Predictions of a model fitted to DFT (not simulated directly).

Y2NiHfO6 (space group P21/c)
functional: ML-r2SCAN+U
remark: without LO-TO splitting
highest Γ-point phonon frequency: 688 cm⁻¹

(100) o-zirconium(IV) nitride surface
functional: ML-DFT (PBEsol)
surface energy per unit area: 1.67 J/m2